At the ML-r2SCAN with HSE06 band edges level, a zinc-for-silicon substitution in MgCu2SiSe3S (Cm) (in the growth that favours it most) (remark: further charges may be stable) shows a formation energy in the 0 charge state with the Fermi level at the valence band maximum of 2.3 eV.